1L PdSe2 contacted by Co(10-10) was studied in ML-r2SCAN+rVV10 with HSE06 band edges (remark: this method failed a lab check), where its Schottky barrier Φn equals 1.11 eV.
monolayer MoSe2 on Ti3C2Cl2 was studied in ML-r2SCAN+rVV10 with HSE06 band edges (remark: this method failed a lab check), where its Schottky barrier Φn equals 0.82 eV.
Within ML-r2SCAN+rVV10 with HSE06 band edges, 1L WS2 contacted by NiSi2(110) (remark: this method failed a lab check) is found to have a Schottky barrier Φn of 1.01 eV.
monolayer BiOCl on VN(100) was studied in ML-r2SCAN+rVV10 with HSE06 band edges (remark: this method failed a lab check), where its Schottky barrier Φn equals -0.39 eV.
Within ML-r2SCAN+rVV10 with HSE06 band edges, monolayer phosphorene on HfN(100) (remark: this method failed a lab check) is found to have a Schottky barrier Φn of 0.20 eV.
Within ML-r2SCAN+rVV10 with HSE06 band edges, 1L BiOI contacted by Au(110) (remark: this method failed a lab check) is found to have a Schottky barrier Φn of -0.40 eV.
Within ML-r2SCAN+rVV10 with HSE06 band edges, 1L TiS3 contacted by NbSe2 (remark: this method failed a lab check) is found to have a Schottky barrier Φn of 0.85 eV.
monolayer Bi2Te3 on Pb(111) was studied in ML-r2SCAN+rVV10 with HSE06 band edges (remark: this method failed a lab check), where its Schottky barrier Φn equals -0.76 eV.
Within ML-r2SCAN+rVV10 with HSE06 band edges, 1L HfS2 contacted by Au(110) (remark: this method failed a lab check) is found to have a Schottky barrier Φn of 0.29 eV.
Within ML-r2SCAN+rVV10 with HSE06 band edges, monolayer TiS3 on PtTe2 (remark: this method failed a lab check) is found to have a Schottky barrier Φn of 0.27 eV.
Within ML-r2SCAN+rVV10 with HSE06 band edges, monolayer antimonene on Pt3Sn(111) (remark: this method failed a lab check) is found to have a Schottky barrier Φn of 0.82 eV.
1L BiOBr contacted by NiAl(110) was studied in ML-r2SCAN+rVV10 with HSE06 band edges (remark: this method failed a lab check), where its Schottky barrier Φn equals -0.13 eV.
Within ML-r2SCAN+rVV10 with HSE06 band edges, monolayer WSSe (Se side down) on Ni(111) (remark: this method failed a lab check) is found to have a Schottky barrier Φn of 0.95 eV.
1L phosphorene contacted by Cu(110) was studied in ML-r2SCAN+rVV10 with HSE06 band edges (remark: this method failed a lab check), where its Schottky barrier Φn equals 0.44 eV.
1L ZrS3 contacted by Pt3Sn(111) was studied in ML-r2SCAN+rVV10 with HSE06 band edges (remark: this method failed a lab check), where its Schottky barrier Φn equals 0.22 eV.
Within ML-r2SCAN+rVV10 with HSE06 band edges, 1L MoSi2N4 contacted by TaS2 (remark: this method failed a lab check) is found to have a Schottky barrier Φn of 1.99 eV.
1L HfSe2 contacted by Ru(10-10) was studied in ML-r2SCAN+rVV10 with HSE06 band edges (remark: this method failed a lab check), where its Schottky barrier Φn equals 0.32 eV.
1L GaS contacted by Zn(10-10) was studied in ML-r2SCAN+rVV10 with HSE06 band edges (remark: this method failed a lab check), where its Schottky barrier Φn equals 0.74 eV.
1L WSe2 contacted by NiSi2(111) was studied in ML-r2SCAN+rVV10 with HSE06 band edges (remark: this method failed a lab check), where its Schottky barrier Φn equals 0.94 eV.
Within ML-r2SCAN+rVV10 with HSE06 band edges, monolayer ZrS2 on Ag(100) (remark: this method failed a lab check) is found to have a Schottky barrier Φn of 0.31 eV.
1L BiOI contacted by TaN(100) was studied in ML-r2SCAN+rVV10 with HSE06 band edges (remark: this method failed a lab check), where its Schottky barrier Φn equals -0.80 eV.
monolayer PdSe2 on In(001) was studied in ML-r2SCAN+rVV10 with HSE06 band edges (remark: this method failed a lab check), where its Schottky barrier Φn equals 0.65 eV.
1L SnO contacted by Mg(10-10) was studied in ML-r2SCAN+rVV10 with HSE06 band edges (remark: this method failed a lab check), where its Schottky barrier Φn equals 1.48 eV.
Within ML-r2SCAN+rVV10 with HSE06 band edges, 1L Bi2Se3 contacted by Au(111) (remark: this method failed a lab check) is found to have a Schottky barrier Φn of -0.69 eV.